Estimates for ideal, clean interfaces

Within ML-predicted r²SCAN+rVV10, tetragonal ZrO2(001) on cubic KH(100) is found to have an interfacial work of separation of 0.33 J/m². Within ML-predicted r²SCAN+rVV10, R-3m B6P(01-12) on Fm-3m K2S(111) is found to have an interfacial work of separation of 0.28 J/m². Im-3m Mo(110) on Fd-3m LaMg2(110) was studied in ML-predicted r²SCAN+rVV10, where its interfacial work of separation equals 2.85 J/m². I4/m Ti4O5(001) on P4/mcc NbTe4(100) was studied in ML-predicted r²SCAN+rVV10, where its interfacial work of separation equals 1.18 J/m². Within ML-predicted r²SCAN+rVV10, tetragonal AlInAs2(112) [zincblende (110)] on hexagonal InGaO3(0001) is found to have an interfacial work of separation of 1.65 J/m². hexagonal Y5Ge3(0001) on orthorhombic MgB4(100) was studied in ML-predicted r²SCAN+rVV10 (remark: this method failed a lab check: work of separation), where its interfacial work of separation equals 2.23 J/m². tetragonal Mo2N(101) on tetragonal Pd4S(100) was studied in ML-predicted r²SCAN+rVV10, where its interfacial work of separation equals 4.55 J/m². Within ML-predicted r²SCAN+rVV10, hexagonal Ti3AlC2(0001) on tetragonal CuGaS2(101) (remark: this method failed a lab check: work of separation) is found to have an interfacial work of separation of 3.22 J/m². Within ML-predicted r²SCAN+rVV10, cubic Cu15Si4(100) on cubic SrSe(100) (remark: this method failed a lab check: work of separation) is found to have an interfacial work of separation of 0.93 J/m². Within ML-predicted r²SCAN+rVV10, tetragonal FePt(001) on cubic RuS2(100) (remark: this method failed a lab check: work of separation) is found to have an interfacial work of separation of 2.68 J/m². Within ML-predicted r²SCAN+rVV10, orthorhombic PtSi(101) on hexagonal Mg3BN3(10-10) (remark: this method failed a lab check: work of separation) is found to have an interfacial work of separation of 1.73 J/m². Within ML-predicted r²SCAN+rVV10, TiN(001) on IrO2(100) (rutile structure) (remark: this method has passed no lab check, and failed one on pairs that react) is found to have an interfacial work of separation of 2.75 J/m². tetragonal TiH2(101) on tetragonal NbRu(110) was studied in ML-predicted r²SCAN+rVV10, where its interfacial work of separation equals 3.37 J/m². Within ML-predicted r²SCAN+rVV10, Be(0001) on MoN(10−10) (δ-MoN structure) (remark: this method has passed no lab check, and failed one on pairs that react) is found to have an interfacial work of separation of 2.66 J/m². the interface between Sr(001) and MgB-terminated MgB2(10−14) was studied in ML-predicted r²SCAN+rVV10 (remark: this method has passed no lab check, and failed one on pairs that react), where its interfacial work of separation equals 1.57 J/m². cubic Cr(100) on cubic PbF2(111) was studied in ML-predicted r²SCAN+rVV10 (remark: this method failed a lab check: work of separation), where its interfacial work of separation equals 1.07 J/m². Within ML-predicted r²SCAN+rVV10, monoclinic NbTe2(20-1) on orthorhombic Rb2S3(110) (remark: this method failed a lab check: work of separation) is found to have an interfacial work of separation of 0.3 J/m². tetragonal NbRu(101) on tetragonal NbIr(101) was studied in ML-predicted r²SCAN+rVV10, where its interfacial work of separation equals 4.76 J/m². Within ML-predicted r²SCAN+rVV10, the interface between Pb(111) and Zr-terminated ZrB2(0001) (remark: this method has passed no lab check, and failed one on pairs that react) is found to have an interfacial work of separation of 2.59 J/m². cubic Au(111) on hexagonal Nb3Se4(10-10) was studied in ML-predicted r²SCAN+rVV10, where its interfacial work of separation equals 1.46 J/m². Within ML-predicted r²SCAN+rVV10, Pm-3m K3OI(100) on I41/a CaMoO4(001) is found to have an interfacial work of separation of 1.18 J/m². Within ML-predicted r²SCAN+rVV10, orthorhombic Ir2Si(001) on hexagonal YSi2(10-11) is found to have an interfacial work of separation of 3.67 J/m². rhombohedral PdCoO2(0001) on tetragonal Ta2B(101) was studied in ML-predicted r²SCAN+rVV10, where its interfacial work of separation equals 5.37 J/m². the interface between Ba(110) and HfN(001) was studied in ML-predicted r²SCAN+rVV10 (remark: this method has passed no lab check, and failed one on pairs that react), where its interfacial work of separation equals 1.05 J/m². Within ML-predicted r²SCAN+rVV10, orthorhombic SiB3(010) on orthorhombic Zn2SnO4(010) [spinel (110)] is found to have an interfacial work of separation of 4.09 J/m². Pm-3m ThTe(110) on P42/mnm ZnF2(110) was studied in ML-predicted r²SCAN+rVV10 (remark: this method failed a lab check: work of separation), where its interfacial work of separation equals 1.43 J/m². Within ML-predicted r²SCAN+rVV10, the interface between Cu3Au(111) and CaF2(110) (remark: this method failed a lab check: a work of adhesion's change between two substrates) is found to have an interfacial work of separation of 0.55 J/m². Within ML-predicted r²SCAN+rVV10, Fm-3m Co(110) on F-43m AlP(111)B (remark: this method failed a lab check: work of separation) is found to have an interfacial work of separation of 3.29 J/m². Ni(001) on LaScO3(010) (orthorhombic perovskite structure) was studied in ML-predicted r²SCAN+rVV10 (remark: this method failed a lab check: a work of adhesion's change between two substrates), where its interfacial work of separation equals 1.69 J/m². Pmmn Cu3Sn(100) on R-3m Pt3Te4(0001) was studied in ML-predicted r²SCAN+rVV10, where its interfacial work of separation equals 0.8 J/m². Ta(110) on Zr-ended ZrB2(0001) (aluminium diboride structure) was studied in ML-predicted r²SCAN+rVV10 (remark: this method has passed no lab check, and failed one on pairs that react), where its interfacial work of separation equals 4.6 J/m². P63/mmc Mg(0001) on P-62m SrAs(10-10) was studied in ML-predicted r²SCAN+rVV10 (remark: this method failed a lab check: work of separation), where its interfacial work of separation equals 1.08 J/m².